# Values estimated by a neural network

With ML-r²SCAN+rVV10, we obtain for C14H40N6O16 (space group P-1) an effective mass of holes of 16.9 m₀.
Calculations on Ag3CuTeS (space group I2_13) with ML-HSE06+D3 yield an E_form of -0.09 eV atom⁻¹.
With ML-HSE06, we obtain for Bi7Ge6FeO24 (space group R3) an E_form of -1.47 eV atom⁻¹.
Calculations on RuAsSe (space group P2_1/c) with ML-r²SCAN yield a modulus of rigidity of 102 GPa.
Calculations on Hf5TiC5 (space group C2/m) with ML-r²SCAN yield a modulus of rigidity of 158 GPa.
Calculations on GaTi4Si2SbO16 (space group P-1) with ML-r²SCAN+rVV10 yield a predicted bandgap energy of 2.79 eV.
Calculations on Y3AsS2 (space group Immm) with ML-r²SCAN yield a predicted bandgap energy of 0.00 eV.
Calculations on Er4AlSe2 (space group C2/m) with ML-r²SCAN yield an E_form of -1.22 eV atom⁻¹.
With ML-r²SCAN, we obtain for Sc2IrPtAl4 (space group Amm2) an intraband plasma frequency of 4.16 eV.
With ML-HSE06, we obtain for Ca2TbW2O8(AsO4) (space group I4_1/a) an ε_∞ of 3.55.
With ML-r²SCAN, we obtain for PbCe7O15 (space group P2_1) a K_0 of 155 GPa.
With ML-r²SCAN+rVV10 with HSE06 band edges, we obtain for the tetragonal AlInAs2(100) [zincblende (110)]/cubic CeO2(111) heterointerface a valence band offset ΔE_v (positive if lower in CeO2) of 2.45 eV.